Surrogate-model predictions

interface between AgMg(110) and Sr2TiO4(001) (K2NiF4 type) by estimated r2SCAN+rVV10 (remark: this method failed a lab check: a work of adhesion's change between two substrates) => interfacial cleavage energy 0.95 J/m2
LaMg2(110) on V3Sb(110) by estimated r2SCAN+rVV10 => work of separation (WoS) 3.04 J/m2
RuSe2(100) on InN(11-20) by estimated r2SCAN+rVV10 => work of separation (WoS) 2.06 J/m2
W5Si3(101) on ScB2(0001) by estimated r2SCAN+rVV10 => work of separation (WoS) 5.08 J/m2